Estimates for ideal, clean interfaces

## TbZn(100) with a Hf3Te2(001) overlayer
ML-r²SCAN+rVV10 results
work of separation: 1.8 J/m²